Formula  Space group  System  Theory  Remark  Result
amorphous As56Ta44 oxide  -  -  ML-DFT (r2SCAN)  a learned potential made the glass  estimated band gap Eg including band-tail states 3.50 eV
LuGeO(GaO3)  Pnma  -  ML-r2SCAN+U  -  rigidity modulus 58 GPa
Al9Sb7Te3  Cm, No. 8  -  ML-r2SCAN and r2SCAN+rVV10  -  total (electronic + ionic) dielectric constant 11.1
Nb  Im-3m, No. 229  Y as a dilute alloying solute  ML-DFT (r2SCAN)  -  enthalpy of solution from the pure element 1.49 eV
V-Rh-Ir compound V2Rh6Ir  C2/m, No. 12  -  ML-DFT (r2SCAN)  -  electron-phonon resistivity at 300 K 26.2 μΩ·cm
amorphous silicon aluminum barium oxynitride (Si0.85Al0.08Ba0.07O0.436N0.97)  -  -  ML-r2SCAN+rVV10  a learned potential made the glass  elastic modulus 169 GPa
In3AsSe3  Cm, No. 8  -  ML-DFT (r2SCAN)  -  high-frequency dielectric constant ε∞ (r2SCAN) 8.0
C13H10N2O2  P-1  -  ML-r2SCAN+rVV10  -  effective mass of a hole (m*h) 7.6 mₑ
LiYSc2Te4  I4/mmm  -  ML-r2SCAN+rVV10  without LO-TO splitting  highest-frequency Γ mode without LO–TO splitting 251 cm-1
monoclinic HfO2(111)/rhombohedral InSe(0001) stack  -  -  ML-r2SCAN+rVV10 with HSE06 band edges  -  Ev(HfO2) - Ev(InSe) -2.07 eV
Pb3Re/amorphous ZrO2  -  -  ML-DFT (r2SCAN)  a learned potential made the glass  unrelaxed work of separation 0.26 J m-2
AgMg(110) on top of rutile-type GeO2(100)  -  -  ML-r2SCAN+rVV10  this method failed a lab check  W_sep 1.55 J m-2